These notes report only estimates from a machine-learned model of what the named methods would give, not calculations or measurements. Some random noise has been added.

Using surrogate HSE06, we find that the interstitial-to-cluster binding energy for titanium at an interstitial site attached to a dopant-vacancy complex of composition Ga2V in diamond cubic silicon (remark: all defects neutral) is 2.2 eV.
We consider the chromium interstitial trapped by a vacancy whose nearest neighbours include two P in diamond-cubic Ge (Fd-3m), for which the surrogate HSE06 attachment energy (one extra neutral interstitial joining a neutral cluster, positive if bound) is 3.8 eV.
The value we adopt for the surrogate HSE06 total binding energy of a single AsTe3V defect in diamond cubic Si (Fd-3m) (remark: all defects neutral) is 10.3 eV.
Checked the surrogate HSE06 trapping energy (energy released when the neutral cluster binds one more neutral interstitial) for an extra hafnium atom between lattice sites trapped by a vacancy with one S on neighbouring lattice sites in diamond-cubic Ge and got 3.4 eV.
Note that the surrogate HSE06 binding energy of the added interstitial for interstitial titanium trapped by a dopant-vacancy complex of composition Mg3V in diamond cubic Si (Fd-3m) (remark: all defects neutral) is 2.0 eV.
For reference, the surrogate HSE06 binding energy (positive = bound) for neutral pair from neutral constituents for Te on Si's site next to interstitial S in diamond cubic Si (Fd-3m) is 0.9 eV.
With the surrogate HSE06 functional, the binding energy Eb (positive = bound) for neutral pair from neutral constituents for a defect pair of a molybdenum interstitial and a hydrogen interstitial (Mo_i–H_i) in Si-I works out to 1.5 eV.
Q: What is the surrogate HSE06 binding energy of the complex for neutral defects (positive means attraction) for a pair made of an In dopant on a Si site and an interstitial Cr atom in zinc-blende GeSi (F-43m, alloy in an ordered configuration)? A: 1.09 eV.
Checked the surrogate HSE06 total association energy (energy released when the vacancy and all dopants come together, all species neutral) for the vacancy-centred Zn3CV cluster in diamond-cubic germanium (No. 227) and got 2.5 eV.
